Estimates, from a fitted model

# ML-estimated band gap [electron volts]; ML-estimated temperature of fusion [K]; ML-estimated bulk modulus B [GPa]
CuAl0.1Ga0.9Te2 = 1.4 1103 52
TmTl3Te3 = 0.73 1045 25
BiOBr0.9I0.1 = 2.3 884 42
Ba0.33Mg0.67Se = 3.3 1629 45
Rb1.54Ni2.08Ti5.92O16 = 2.3 1748 140
Dy0.99Rh0.01MnPO = 0.8 1764 90
BiTe0.2O0.8Br = 1.5 828 40
Gd2Na2Sb2Se9 = 1.2 1053 36
Cd1.96Hg0.04SiSe4 = 2.3 1200 42
ScYEu3Se6 = 1.4 1783 54
CsTeI3 = 1.4 703 11
CeRbGeSe4 = 2.1 1249 23
Na3Sc3In3GaO12 = 4.2 1844 130
Sb0.6P1.4 = 0.46 943 38
Mn0.33Ni0.67GeN2 = 2.3 1493 170
InSe0.97O0.03 = 1.3 1105 32
Nd2Zr1.94Ti0.06O7 = 4.6 2474 160
ZnS0.9Se0.1 = 3.4 1796 76
Zr0.1Ti0.9S3 = 1.1 1295 47
SmCl0.97OF0.03 = 4.8 1777 90
Y0.99Dy0.01O0.7H1.6 = 2.7 1525 90
Sn6Ni3Ga3Cs5Se22 = 1.5 1015 22
Te0.97S1.6O0.4 = 1.8 558 16
Cu0.5Ge0.8Si0.2Pb1.75S4 = 1.6 1044 40